These calculated values have been blurred a little, so none is exact

* hexagonal BN (space group P63/mmc, hexagonal), migration of the Si interstitial, charge state 0, unpaired electrons: 2: approximate r2SCAN E_m in the (0 0 1) plane 0.07 eV
* corundum Al2O3 (space group R-3c, rhombohedral), migration of the Fe interstitial, charge state +3, unpaired electrons: 1: approximate HSE06 (remark: 1 of the search's elastic bands or relaxations gave no result, which could hide a lower path; If the spin changes on the way, to 3 unpaired electrons, the barrier in r2SCAN in the smaller cell could be as low as 3.35 eV; If the spin changes on the way, to 5 unpaired electrons, the barrier in r2SCAN could be as low as 2.87 eV; In HSE06 the form with 5 unpaired electrons is 0.38 eV lower, and its own barrier is 2.80 eV) migration energy along [0 0 1] 3.83 eV
* SiC (space group P63mc), La migration by the interstitial mechanism, 4H, charge +3: approximate r2SCAN E_m in the (0 0 1) plane 2.27 eV
* bixbyite Sc2O3 (space group Ia-3, cubic), migration of the Ru interstitial, charge state +1, unpaired electrons: 1: approximate r2SCAN E_m (3D) 1.59 eV
* Y3Al5O12 (space group Ia-3d), Cr migration by the interstitial mechanism, garnet, charge +3, unpaired electrons: 3: approximate HSE06 E_m (3D) 1.32 eV
* zircon-type ZrSiO4 (space group I41/amd, tetragonal), O-vacancy-assisted migration of O-site S, charge state +2: approximate r2SCAN E_m (3D) 2.35 eV